Estimates for ideal, clean interfaces

We ran surrogate r2SCAN+rVV10 on P63/mmc Pt2B(0001) on P-3m1 HfSe2(0001) (remark: this method failed a lab check: work of separation) and found that its work of separation is 0.8 J/m².